Neither calculated nor measured, every value below is a machine-learned model's estimate of what the named method would find. Some random noise has been added.

The surrogate DFT-r2SCAN result for the film-substrate work of separation (including relaxation, with the impurity remaining on the surface where it is more stable) of iridium(001) on tantalum(V) nitride (011) (pseudobrookite type) with phosphorus at a dose of 1.1e15 cm^-2 trapped beneath the film (remark: not checked against measurements) is 0.73 J m-2.
The surrogate DFT-HSE06 result for the binding energy (positive if they attract) (between neutral defects) of the complex formed by Cu-site Re and Cu-site C in cuprite (Cu2O) is 2.2 eV.
This section concerns a layer of nickel(001) on a substrate of tantalum nitride (001) (rock salt structure) with hydrogen at a coverage of 0.88 ML sandwiched between them (remark: not checked against measurements), whose relaxed work of separation (impurity left on the energetically preferred surface) in surrogate DFT-r2SCAN is 1.5 J m-2.
The surrogate DFT-HSE06 binding energy (positive if they attract) (between neutral defects) for the B_i-La_C complex in cubic diamond (C) is 5.2 eV.
The surrogate DFT-HSE06 binding energy of the complex (neutral defects, positive if bound) for a Cu–P defect pair (CuSc–PO) in cubic Sc2O3 (No. 206) is 2.7 eV.
Estimated association energy for neutral defects (> 0 is attractive) for Al on Ge's site next to Se on Ge's site in zinc-blende SiGe (F-43m, an ordered alloy) (surrogate DFT-HSE06): 1.3 eV.
For the binding energy (positive if they attract) (between neutral defects) of a defect pair of a S monovacancy and N at the S position (VS–NS) in zinc-blende ZnS, surrogate DFT-HSE06 yields about 3.1 eV.
Surrogate DFT-r2SCAN puts the segregation energy per dopant atom for pentatungsten trisilicide on silicon(111) with interstitial aluminum at the interface (remark: an idealized interface) at -1.84 eV.
The surrogate DFT-r2SCAN data give the dopant segregation energy (positive if the dopant prefers the semiconductor interior to every interface site) for gallium on the Ge sublattice at the plane of contact between erbium monosilicide and germanium(110) (remark: an idealized interface) as -0.4 eV.
Entry for α-Ge containing interstitial tantalum attached to a monovacancy with four Be substituted in its first shell (remark: all defects neutral): surrogate DFT-HSE06 interstitial trapping energy = about 2.5 eV.
In the case of the B_Si-Nb_Ge complex in zinc-blende SiGe (F-43m, cubic, an ordered alloy), the pair binding energy (positive = bound) for neutral pair from neutral constituents from surrogate DFT-HSE06 is about 1.9 eV.
This section concerns the magnesium-on-Si substitution at the interface that SiGe(100) forms with VPd3 (remark: an idealized interface), whose interfacial segregation energy (energy at the preferred interface site, taking the semiconductor interior as zero) in surrogate DFT-r2SCAN is about -2.8 eV.
The surrogate DFT-r2SCAN number for the segregation energy per dopant atom of tin at a site normally held by Si at an interface site in the Pt3Sn/silicon(100) stack (remark: an idealized interface) is -0.2 eV.
Entry for the Znᵢ-Hfᵢ complex in CuAu-I ordered InGaAs₂ (P4̄m2, ordered mixed crystal): surrogate DFT-HSE06 binding energy (positive if they attract) (between neutral defects) = 0.4 eV.
Property: binding energy E_b for neutral defects (positive = bound); system: a Pd–Te defect pair (PdSi–TeSi) in Si; surrogate DFT-HSE06 value: about 2.5 eV.
As for silver replacing silicon paired with interstitial vanadium in alpha-quartz silicon dioxide, the association energy (isolated defects minus complex) for neutral defects with surrogate DFT-HSE06 comes out at about 8.3 eV.
Evaluating the pair binding energy (> 0 is attractive) for neutral defects for Li_Zn–N_Te in zinc telluride with surrogate DFT-HSE06 gives 0.7 eV.
